In place of calculations or measurements, all entries below give a machine-learned model's estimate of what the named method would yield. Some random noise has been added.

Evaluating the pairing energy for neutral defects (> 0 is attractive) for a defect pair of Sn-site vanadium and Sn-site Ge in α-SnO with surrogate HSE gives 0.2 eV.
Result for the Mn_W-N_Se associate in 2H-tungsten diselenide (#194), surrogate HSE level, binding energy (positive = bound) for neutral pair from neutral constituents: 0.3 eV.
Surrogate r²SCAN film-substrate work of separation (including relaxation, with the impurity remaining on the surface where it is more stable) for N-terminated TaN (101̄2) (tungsten carbide structure) covered first with 11.7 C atoms per square nanometre and then with Cu (111) (remark: not checked against measurements): 1.9 J m⁻².
With exchange and correlation described by surrogate HSE, the complex binding energy (neutral defects, positive = bound) for a copper–palladium defect pair (Cuᵢ–Pd_{Ge}) in diamond-cubic germanium (Fd3̄m) is 2.1 eV.
Estimated binding energy (positive if they attract) (between neutral defects) for the S–Mn complex (S_i–Mn_i) in α-Ge (surrogate HSE): 1.7 eV.
The binding energy (positive if they attract) (between neutral defects) that surrogate HSE assigns to a hafnium–antimony defect pair (Hf(Ge)–Sb(Ge)) in zinc-blende Si0.5Ge0.5 (ordered alloy) is 0.7 eV.
The total vacancy-dopant binding energy that surrogate HSE assigns to a complex of one vacancy and two Bi and one C on adjoining lattice sites in Si (remark: all defects neutral) is 4.31 eV.
The surrogate r²SCAN+rVV10 functional places the relaxed film-substrate work of separation for the Pb (111)-on-Al-terminated Ti₂AlC (0001) (211 MAX type) interface carrying 2.8e14 S atoms per square centimetre (remark: this method has passed no lab check, and failed one on pairs that react) at 0.58 J m⁻².
The short answer is that the surrogate HSE binding energy (positive if they attract) (between neutral defects) for a complex of Co in an interstitial position and a Ge atom occupying a La lattice site (Co<sub>i</sub>–Ge<sub>La</sub>) in rhombohedral LaAlO<sub>3</sub> is 2.2 eV.
Result for a complex of gallium-site cobalt and a lithium interstitial in GaInO4Zn (#10, ordered alloy phase), surrogate HSE level, binding energy (positive if they attract) (between neutral defects): 0.9 eV.
With exchange and correlation described by surrogate HSE, the complex binding energy (neutral pair from neutral constituents, positive means attraction) for an O atom occupying a Ge lattice site paired with a Zn interstitial defect in zinc blende SiGe (F-43m, No. 216, ordered alloy structure) is 2.40 eV.
The surrogate HSE functional places the binding energy (positive if they attract) (between neutral defects) for a complex of a H-on-O substitution and S in an interstitial position in A-La2O3 at 3.2 eV.
In surrogate HSE, the binding energy (neutral defects, positive means attraction) associated with a Pt atom occupying a Zn lattice site paired with an interstitial Na atom in ZnTe (zinc telluride) is 0.8 eV.
In surrogate HSE, the pairing energy for neutral defects (positive means attraction) associated with Sn_Si–P_O in quartz (SiO₂) (P3₂21) is 0.40 eV.
The binding energy (positive if they attract) (between neutral defects) obtained with surrogate HSE for the N_Si-Pt_Si associate in zinc-blende Si0.5Ge0.5 (an ordered alloy) is 1.45 eV.
For a system consisting of an overlayer of NiAl (110) on HfSi₂ (101) (C49 type) with Cl at an areal density of 9.4 nm^-2 at the buried interface (remark: not checked against measurements), the surrogate r²SCAN work of separation after relaxation is 0.6 J m⁻².
Property: binding energy (neutral pair from neutral constituents, positive means attraction); system: a complex of a substitutional Pt atom and interstitial Al (Pt_Si–Al_i) in silicon-I; surrogate HSE value: 2.4 eV.
Method: surrogate r²SCAN; property: segregation energy per dopant atom; structure: the a-Y₀.₆B₀.₄O₁.₅/Si (100) interface with a substitutional Sb atom (remark: an idealized interface; a learned potential made the glass); value: -0.2 eV.
